Compound; Symmetry; Case; Theory; Remark; Formation energy with the Fermi level at midgap [eV]
In2HgS4; R-3m; In vacancy, in the growth regime where the defect forms most readily; ML-r²SCAN+rVV10 with HSE06 band edges; further charges may be stable; 1.6
Cd2Zn2Mg3Se3S4; P21; F at the Se position, in the growth regime where the defect forms most readily; ML-r²SCAN+rVV10 with HSE06 band edges; further charges may be stable; 1.2